A fitted model's guesses for materials that may not exist (not simulated directly):

compound	symmetry	system	method	remark	result
a-SiZrON (22.2 at.% Si, 13 at.% Zr, 53.8 at.% O and 11 at.% N)	-	-	ML-r2SCAN+rVV10	a learned potential made the glass	elastic modulus 101 GPa
Fe2N	P-31m	-	ML-r2SCAN	-	direction-averaged coefficient of linear thermal expansion (CLTE) at 300 K 12.0 ×10⁻⁶ K⁻¹
cubic Sc2O3(100)/rhombohedral MnTiO3(0001) heterointerface	-	-	ML-r2SCAN+rVV10 with HSE06 band edges	-	VBM of Sc2O3 relative to MnTiO3 -1.29 eV
PdSiSn	P-62m	-	ML-r2SCAN, quasi-harmonic to first order	-	r²SCAN orientation-averaged coefficient of linear thermal expansion at 300 K 16.3 ×10⁻⁶ K⁻¹
Fe4PS7	R3	-	ML-HSE06	-	predicted band gap 1.25 eV
AsCr3Se3	R3m	neutral Se monovacancy, Se-rich	ML-r2SCAN+rVV10	-	energy of formation 2.99 eV
Al2NbTa2	P4/mbm	-	ML-r2SCAN	-	formation enthalpy -0.35 eV per atom
tetragonal AgIn5Se8(001)/TiO2(100) [P4_2/mnm] heterointerface	-	-	ML-r2SCAN+rVV10 with HSE06 band edges	-	VBM of AgIn5Se8 relative to TiO2 2.44 eV
a-Pd-Ir-N-Si (27 at.% Ir, 10 at.% N and 3 at.% Si, balance Pd)	-	-	ML-r2SCAN	a learned potential made the glass	per-atom formation energy 0.10 eV per atom
amorphous Al44Si31Y25 oxide	-	-	ML-HSE06	a learned potential made the glass	predicted Eg including tail states 5.58 eV
FeGe2	Pnma	(110) surface	an ML model of the study of adsorption in HSE06+D4 (starting from r2SCAN's structures)	-	O adsorption energy (HSE06+D4) 0.02 eV
amorphous aluminum titanium phosphorus oxide (Ti/(Al+Ti+P) = 0.35, P/(Al+Ti+P) = 0.11)	-	-	ML-r2SCAN+rVV10	a learned potential made the glass	per-atom formation energy -3.15 eV per atom